A machine-learned model estimated all of the following values to approximate the stated functional; they are not calculations or measurements. Some random noise has been added.

The surrogate DFT (r2SCAN) data give the segregation energy (negative when the best interface site is more stable than a site inside the semiconductor) for a single Pt interstitial at the interface of Pb (fcc) on Si(110) (remark: an idealized interface) as about -2.6 eV.
With the surrogate hybrid DFT (HSE06) functional, the complex binding energy (energy released on pairing) for neutral pair from neutral constituents for a N vacancy complexed with a Co interstitial defect (V_N–Co_i) in wurtzite gallium nitride works out to about 2.89 eV.
Estimated segregation energy for C at an interstitial site at the interface between a-Al2Ti2O7 and Si(001) (remark: an idealized interface; a learned potential made the glass) (surrogate DFT (r2SCAN)): -0.7 eV.
Q: What is the surrogate DFT (r2SCAN) segregation energy (energy change on moving the dopant from inside the semiconductor to its most stable interface site) for an interface between a-Ta0.8Zr0.2O2.4 and SiGe3(001) containing the Au interstitial (remark: an idealized interface; a learned potential made the glass)? A: -0.77 eV.
Our surrogate hybrid DFT (HSE06) estimate of the binding energy (positive if they attract) (between neutral defects) for a defect pair of a substitutional Ti atom and Fe at an interstitial site in Si (elemental silicon) is 1.53 eV.
As for substitutional F complexed with substitutional Te in Si, the E_bind (> 0 is attractive) for neutral defects with surrogate hybrid DFT (HSE06) comes out at 2.3 eV.
Result for Re on Sn's site next to interstitial Pd in rutile SnO2 (P42/mnm), surrogate hybrid DFT (HSE06) level, E_bind (neutral defects, positive means attraction): about 2.3 eV.
Using surrogate DFT (r2SCAN), we find that the minimum segregation energy (interface minus semiconductor interior, at the most favourable site) for one Be atom in place of a host Si atom in the interfacial region of PtGe (MnP type)/Si(001) (remark: an idealized interface) is -1.7 eV.
Surrogate DFT (r2SCAN) predicts the dopant segregation energy for one Co atom in an interstitial position at the interface of Ge(110) with an overlayer of Yb (remark: an idealized interface) to be -1.3 eV.
The surrogate r²SCAN+rVV10 functional places the interfacial work of separation (both surfaces relaxed, impurity retained by the one that binds it more strongly) for Sn(100) deposited over 3.5 atoms of Al per square nanometre on caesium chloride-type RuSi(110) (remark: this method has passed no lab check, and failed one on pairs that react) at 1.7 J m-2.
In the surrogate hybrid DFT (HSE06) description of an extra Mn atom between lattice sites attached to the Bi3V complex in diamond-cubic Ge (Fd-3m), the incremental binding energy (separate cluster and interstitial minus the combined complex, all neutral) is 1.3 eV.
Based on surrogate hybrid DFT (HSE06), the pair dissociation energy (energy needed to split the neutral pair into isolated neutral defects) for a complex of an added Sc atom on top of the layer and an added Li atom on top of the layer at nearest-neighbour separation in single-layer WSe2 is estimated at 0.79 eV.
Within surrogate hybrid DFT (HSE06), the binding energy Eb (neutral pair from neutral constituents, positive if bound) for the Nb–Au complex (Nb_Si–Au_i) in silicon (Si) comes to 3.8 eV.
The surrogate DFT (r2SCAN) number for the segregation energy (final minus initial energy as the dopant leaves the semiconductor interior for the best interface site) of the Cu_i defect at the interface between Eu and Si(001) (remark: an idealized interface) is -3.51 eV.
In this work, the binding energy of the complex for neutral defects (positive = bound) for Sn on C's site next to interstitial S in C (Fd-3m) at the surrogate hybrid DFT (HSE06) level is 2.2 eV.
When the Ta$_{i}$–Bi$_{Si}$ pair in diamond cubic Si (#227) is treated with surrogate hybrid DFT (HSE06), the E$_{bind}$ for neutral defects (energy cost of separating the pair) is 0.23 eV.
Surrogate r²SCAN+rVV10 | a film of Ni(111) on ZrO2(101) (tetragonal zirconia type) with P impurities at 1.1e15 cm⁻² at the interface (remark: this method failed a lab check: a work of adhesion's change between two substrates) | work of adhesion (energy per area to part the interface into relaxed surfaces, leaving the impurity where the energy is lower) | 0.90 J m-2
